Estimates from a network trained on simulations for possibly hypothetical materials.

Compound & Space group & Case & Method & Remark & Result \\
\hline
MoPdNi$_{6}$ & P4/mmm & - & ML-r2SCAN meta-GGA & - & saturation magnetization 0.08 T \\
GaTaO$_{4}$ & P2/c & N replacing O (NO), under the most favorable growth conditions for the defect & ML-r2SCAN with HSE06 band edges & further charges may be stable & defect formation energy ΔH$_{D}$,q (q = 0, E$_{F}$ = E$_{V}$) 2.5 eV \\
CaRuAl$_{4}$Si$_{2}$ & P4/mmm & - & ML-r2SCAN meta-GGA & - & spectral reflectance R(λ) at 650 nm 52 % \\
CrZrWSe6 & P42nm & - & ML-r2SCAN+U shifted to the HSE06 gap & - & absorption threshold for vertical transitions at α = 1 μm⁻¹ 0.8 eV \\